* Co2FeSi (111) (Fm-3m) on top of Ag2BaGeS4 (100) (I-42m): ML-r2SCAN+rVV10 (remark: this method failed a lab check) work of separation 2.06 J/m²
* BaZrTe3 (space group Pnma), Zr interstitial (Zr_i): ML-DD-RSH-CAM (remark: further charges may be stable) transition level above valence band (+1/0) 0.44 eV
* ScFe4Ru (space group F-43m): ML-r2SCAN meta-GGA plasma frequency 3.04 eV
* two-layer FePSe4: ML-r2SCAN+rVV10 (remark: this method failed a lab check) work of separation 0.256 J/m²